Wherever a method is named below, the value is a machine-learned estimate of what it would give, not a calculation or measurement. Some random noise has been added.

What does ML-r²SCAN give for the segregation energy per atom (most stable interface position minus a position inside the semiconductor) of the Au interstitial at the interface that Si(111) forms with Au (remark: an idealized interface)? about -2.9 eV.
If you need the segregation energy per atom (most stable interface position minus a position inside the semiconductor) for TiGe2 (C54) on Si(111) with an extra Co atom between lattice sites at the interface (remark: an idealized interface), ML-r²SCAN gives -1.9 eV.
In this work, the bulk-to-interface segregation energy for an extra Ti atom between lattice sites at the interface between MnSi and SiGe(001) (remark: an idealized interface) at the ML-r²SCAN level is -1.8 eV.
The segregation energy per dopant atom for TiPdGe on SiGe(001) with the S interstitial at the interface (remark: an idealized interface), according to ML-r²SCAN, is -3.4 eV.
[ML-r²SCAN] The best-site segregation energy (interface minus semiconductor interior) for the Hf5Ge3/SiGe(001) interface with the Al interstitial (remark: an idealized interface) is -2.7 eV.
The ML-r²SCAN number for the bulk-to-interface segregation energy of substitutional C on the Si site at the plane of contact between LaPd3 and Si(001) (remark: an idealized interface) is -0.6 eV.
With the ML-r²SCAN functional, the interface segregation energy for an interstitial Fe atom located at the Si(110)/Pt2Si boundary (remark: an idealized interface) works out to about -1.5 eV.
For the interface segregation energy of an interface between WGe2 and Si(111) containing the Li interstitial (remark: an idealized interface), ML-r²SCAN yields -0.2 eV.
Using ML-r²SCAN, we find that the segregation energy per dopant atom for the Mg_Si substitutional defect at the plane of contact between Nb2O5 and Si(001) (remark: an idealized interface; a learned potential made the glass) is -2.63 eV.
As for one Au atom in an interstitial position at the interface that Si(001) forms with HfSiO4 (remark: an idealized interface; a learned potential made the glass), the segregation energy per dopant atom with ML-r²SCAN comes out at about -0.96 eV.
The interface segregation energy (lowest-energy interface site minus semiconductor bulk site) obtained with ML-r²SCAN for the Na interstitial at the junction of YGa2 and Si(001) (remark: an idealized interface) is -1.7 eV.
For the interface segregation energy of P substituting for Ge placed at the ZrGe-on-Ge(110) interface (remark: an idealized interface), ML-r²SCAN yields -1.74 eV.
